# Machine-learning estimates for known or invented materials

Q: What does ML-r2SCAN+SOC give for LaGaTeO6 (space group P-31c, #163)?
A: The energy separation of the spin-split conduction bands is 0.0 meV.